Y3Ni3Si7 (space group Amm2); ML-r2SCAN; interband ε2 (0.5 eV) 58
K3NpAl2O6 (space group C2/m); ML-r2SCAN; cohesive energy 5.3 eV/atom
TiNi2As (space group Cmcm); ML-r2SCAN; states at Fermi level 0.7 per eV per atom
calcium acid pyrophosphate (CaH2P2O7) (space group C2/c), point defect Cl_{O}, optimal growth conditions for forming the defect; ML-r2SCAN with HSE06 band edges (remark: further charges may be stable); formation energy with Fermi level at valence band top (charge -1) 7.3 eV
GaTaO4 (space group Pmn21); ML-r2SCAN; electron polaron binding 227 meV
AlScAg6 (space group C2/m); ML-r2SCAN; interband ε2 (0.75 eV) 49
Re5Co15Sc6B12 (space group Pmm2); ML-r2SCAN; largest spin moment within a sphere 0.9 μB
La2CuPtO6 (space group P21/m); ML-r2SCAN; hydrostatic bulk modulus 152 GPa
Bi12Co3Mn3Sc3Ca10 (space group I-4m2); ML-r2SCAN; resistivity times mean free path along best axis 68 ×10⁻¹⁶ Ω m²
EuNi4B4 (space group P42/n); ML-r2SCAN; Debye temperature 510 K
AgOs4Al (space group P-3m1); ML-r2SCAN; reflectance (550 nm) 60 %
YAg8Sn2SbPd9 (space group I4/mmm); ML-r2SCAN; resistivity times mean free path along worst axis 23 ×10⁻¹⁶ Ω m²
NiPd2Al (space group Pmma); ML-r2SCAN+rVV10; Young's modulus 181 GPa
CsRbPtS2 (space group Imm2); ML-r2SCAN+rVV10; hole density of states mass 2.3 m_e
Ga2Ge (space group P4/mmm); ML-r2SCAN; magnetic moment 0.00 μB/atom
TcCa2LiN4 (space group Pmn21); ML-HSE06; predicted band gap with spin-orbit coupling 3.2 eV